Rough figures, taken from calculations and perturbed at random.

As for the fluorine–scandium complex (FO–ScHf) in HfO₂ (Pca2₁, no. 29), the lowest total energy found for defects 4.75 Å apart minus that of the nearest pair in the 0 charge state with approximate DFT (r2SCAN) comes out at about 0.29 eV.
The approximate hybrid DFT (HSE06) prediction for the metastable double donor level (+2/+1) below Ec of the boron–vacancy complex (BSi–VN) in Si₂N₂O (Cmc2₁, no. 36) (remark: B_Si–v_N(+2) can rearrange into a lower defect; B_Si–v_N can rearrange into a lower defect) is about 5.8 eV.
Question: For an arsenic–gallium divacancy (VAs–VGa) in CuAu-type In₀.₅Ga₀.₅As (atomically ordered alloy), what is the transition level (0/-2) below Ec in approximate hybrid DFT (HSE06)? Answer: about -0.1 eV.
Within the approximate hybrid DFT (HSE06) approximation, the donor level (+1/0) above Ev for the calcium–gallium complex (CaAl–GaAl) in w-AlN takes the value -0.2 eV.
The approximate hybrid DFT (HSE06) prediction for the transition level (+3/+1) below Ec of the silicon–oxygen complex (Si_N–Oᵢ) in β-Si₃N₄ (remark: Si_N–O_i(+3) can rearrange into a lower defect; the host may rearrange around Si_N–O_i(+3); Si_N–O_i(+1) can rearrange into a lower defect; the host may rearrange around Si_N–O_i(+1); Si_N–O_i can rearrange into a lower defect) is 4.6 eV.
If you need the valence band offset of In₂Se₃-oct with respect to WSeTe for WSeTe on In2Se3-oct (remark: unreliable, as it has next to no gap; this method failed a lab check: barrier for holes), approximate r2SCAN+rVV10 with HSE06 band edges gives about -1.7 eV.
The short answer is that the approximate DFT (r2SCAN) Eb (solute–vacancy, positive = attractive) for vacancy-assisted diffusion of substitutional chromium on niobium sites in bcc Nb is about 0.2 eV.
The approximate PBE0 triple donor level (+3/+2) above Ev for the nitrogen–nitrogen complex (NO–NO) in periclase (MgO) is 2.07 eV.
With approximate DFT (r2SCAN), the vacancy formation energy E_f for vacancy-assisted diffusion of substitutional gold on niobium sites in bcc Nb is 2.8 eV.
Estimated E_seg (from bulk Si) for Zn_Ge or Zn_Si at the interface between Si and the Si₀.₇₅Ge₀.₂₅(001) substrate (1.66 × 10¹⁴ atoms per square centimeter) (remark: the alloy is an ordered stand-in) (approximate hybrid DFT (HSE06)): -0.36 eV.
For Mg on Zr's site in monoclinic ZrO2 (P21/c), approximate DFT (r2SCAN) gives the metastable acceptor level (0/-1) above Ev as 1.18 eV.
Within approximate DFT (r2SCAN), the migration barrier for 3D diffusion for magnesium interstitial migration in zinc-blende InP (charge state +2) comes to about 1.32 eV.
At the approximate hybrid DFT (HSE06) level, the donor level (+1/0) above Ev for the hafnium–strontium complex (HfAl–SrLa) in rhombohedral LaAlO₃ is -0.4 eV.
